Machine-learning estimates, not calculations

3C-carborundum, vacancy-mediated In diffusion on the Si sublattice, neutral charge state
functional: ML-HSE06
migration barrier: 6.34 eV